Machine-learning estimates, not calculations

{"compound": "bixbyite In2O3", "system": "Re_In substitutional defect in the first coordination shell of a single Cu interstitial", "method": "ML-HSE06", "binding energy (positive if they attract) (Re_In(+3) + Cu_i(+2) → Re_In–Cu_i(+5)) [eV]": -1.48}
{"compound": "cubic Y2O3", "space_group": "Ia-3", "system": "Ag_Y-Mo_Y pair", "method": "ML-estimated HSE06", "binding energy in the neutral charge state [eV]": 4.88}
{"compound": "zinc-blende ZnTe", "system": "nearest-neighbour pair of a single P atom replacing Te and one C atom in place of a host Te atom", "method": "ML-predicted HSE06", "binding energy (positive if they attract) (Fermi level at the conduction band's bottom) [eV]": -0.47}
{"compound": "C", "space_group": "Fd-3m", "system": "Bi on C's site next to interstitial C", "method": "ML-HSE06", "complex binding energy with E_F at mid-gap [eV]": 2.59}
{"compound": "4H-SiC", "space_group": "P63mc", "system": "V_Si defect and the Ni interstitial on neighbouring sites", "method": "ML-predicted HSE06", "binding energy at E_F = the valence band's top [eV]": 2.35}
{"compound": "rhombohedral LaAlO3", "system": "nearest-neighbour pair of one Si atom in place of a host Al atom and Re on the La sublattice", "method": "ML-estimated HSE06", "energy lowering upon pairing, Re_La(-1) + Si_Al(+1) → Re_La–Si_Al(0) [eV]": 0.21}
{"compound": "c-boron nitride", "system": "pair made of vanadium in an interstitial position and Fe in an interstitial position", "method": "surrogate HSE06", "binding energy of the complex (positive if bound) for neutral defects [eV]": 1.85}
{"compound": "wurtzite ZnO", "space_group": "P63mc", "system": "complex of aluminum at a zinc site and iron in place of one zinc atom", "method": "ML-HSE06", "complex binding energy with E_F at the valence band's top [eV]": -0.54}
{"compound": "HfZrO4", "space_group": "Pc", "system": "Hf vacancy beside Be substituting for Hf, an ordered alloy", "method": "ML-estimated HSE06", "binding energy in the neutral charge state [eV]": 1.78}
{"compound": "wurtzite AlN", "system": "substitutional hafnium on the aluminum sublattice next to a N_Al substitution", "method": "surrogate HSE06", "complex binding energy with E_F at the valence band's top [eV]": -0.67}
{"compound": "anatase TiO2", "system": "complex of manganese in place of one titanium atom and a N_O substitution", "method": "ML-predicted HSE06", "stabilization energy of the pair in Mn_Ti(0) + N_O(+5) → Mn_Ti–N_O(+5) [eV]": 0.28}
{"compound": "rutile SnO2", "space_group": "P42/mnm", "system": "complex of substitutional indium on the tin sublattice and selenium replacing an oxygen atom", "method": "ML-HSE06", "fixed-charge binding energy (q = +5) [eV]": 2.38}
{"compound": "zinc-blende GaAs", "system": "Ti occupying one Ga site directly beside the As-on-Ga substitution", "method": "surrogate HSE06", "binding energy of the complex formed via As_Ga(+1) + Ti_Ga(+1) → As_Ga–Ti_Ga(+2) [eV]": -0.11}
{"compound": "β-Ga2O3", "system": "Mo on Ga's site next to interstitial H", "method": "ML-HSE06", "binding energy (attraction positive) for Mo_Ga(+2) + H_i(+1) → Mo_Ga–H_i(+3) [eV]": -0.72}
{"compound": "α-Al2O3", "system": "O on Al's site next to interstitial O", "method": "ML-HSE06", "binding energy (positive if they attract) (O_Al(-4) + O_i(-2) → O_Al–O_i(-6)) [eV]": 0}
{"compound": "cuprite (Cu2O)", "system": "Mg on the Cu sublattice next to a single W atom replacing Cu", "method": "ML-HSE06", "binding energy of the +2 complex [eV]": -0.29}
{"compound": "wurtzite GaN", "system": "Te_N-Ni_i complex", "method": "estimated HSE06", "binding energy (positive if they attract) (between neutral defects) [eV]": 0.24}
{"compound": "2H-WSe2", "space_group": "P63/mmc", "system": "one C atom in place of a host Se atom directly beside Mo substituting for W", "method": "estimated HSE06", "energy released by the reaction C_Se(-2) + Mo_W(0) → C_Se–Mo_W(-2) [eV]": -0.16}
{"compound": "zinc-blende InP", "system": "C_P-Sc_In complex", "method": "ML-HSE06", "charge-conserving binding energy for C_P(-1) + Sc_In(0) + h⁺ → C_P–Sc_In(0) [eV]": 0}
{"compound": "α-quartz SiO2", "space_group": "P3221", "system": "Mg at a Si site paired with an O interstitial", "method": "surrogate HSE06", "fixed-charge binding energy for Mg_Si(-1) + O_i(0) → Mg_Si–O_i(-1) [eV]": 1.98}
{"compound": "InGaZnO4", "space_group": "P2/m", "system": "Y substituting for Zn in the first coordination shell of substitutional Sb on the Ga site, an ordered alloy", "method": "ML-estimated HSE06", "binding energy for E_F pinned at the conduction band's bottom [eV]": -0.46}
{"compound": "SiGe, ordered as zinc blende (the real alloy is random)", "system": "interstitial Cu next to interstitial F", "method": "ML-estimated HSE06", "binding energy (positive if they attract) (Fermi level at the conduction band's bottom) [eV]": 0.42}
{"compound": "β-Si3N4", "space_group": "P63/m", "system": "Ag on Si's site next to Sr on Si's site", "method": "surrogate HSE06", "pair binding energy for a Fermi level at the valence band's top [eV]": 1.32}
{"compound": "hexagonal La2O3", "system": "Be_La-C_O complex", "method": "estimated HSE06", "binding energy in the neutral charge state [eV]": 3.61}